According to ML-r2SCAN meta-GGA, SrMnGa<sub>2</sub>Ge (P4/mmm, tetragonal) has a ν of 0.247. At the ML-r2SCAN meta-GGA level, Ti3C2N (P-3m1) shows a ν of 0.193. At the ML-r2SCAN+rVV10 level, Sc<sub>5</sub>BiSe<sub>5</sub> (C2/m, monoclinic) shows a ν of 0.237. According to ML-r2SCAN+rVV10, MgZn<sub>3</sub>Ag<sub>2</sub>GeS<sub>7</sub> (P2<sub>1</sub>, monoclinic) has a ν of 0.340. According to ML-r2SCAN meta-GGA, Ca<sub>16</sub>Ga<sub>40</sub>Sn<sub>7</sub>Pb (Cmcm, orthorhombic) has a ν of 0.241. At the ML-r2SCAN meta-GGA level, Ag2CdInSe4 (I-42m) shows a ν of 0.424. According to ML-r2SCAN meta-GGA, Y<sub>6</sub>Gd<sub>2</sub>ON (Fm-3m, cubic) has a ν of 0.243. According to ML-r2SCAN meta-GGA, stannite copper cobalt germanium sulfide has a ν of 0.307. According to ML-r2SCAN+rVV10, Cd<sub>3</sub>In<sub>2</sub>S<sub>6</sub> (R3, rhombohedral) has a ν of 0.328. According to ML-r2SCAN meta-GGA, Ca<sub>2</sub>AlSbO<sub>6</sub> (P2<sub>1</sub>/c, monoclinic) has a ν of 0.252. According to ML-r2SCAN meta-GGA, Y<sub>2</sub>Pt<sub>6</sub>Si (R-3, rhombohedral) has a ν of 0.381. According to ML-r2SCAN meta-GGA, Ca<sub>5</sub>Ga<sub>6</sub>O<sub>14</sub> (Cc, monoclinic) has a ν of 0.325. At the ML-r2SCAN meta-GGA level, Ti4WGe3 (I4/mcm) shows a ν of 0.284. At the ML-r2SCAN meta-GGA level, SbMgF<sub>6</sub> (R-3, rhombohedral) shows a ν of 0.110. According to ML-r2SCAN meta-GGA, TiTa<sub>3</sub>O<sub>6</sub> (P6<sub>3</sub>/mcm, hexagonal) has a ν of 0.266. According to ML-r2SCAN meta-GGA, BaCa<sub>3</sub>Cr<sub>2</sub> (Amm2, orthorhombic) has a ν of 0.261.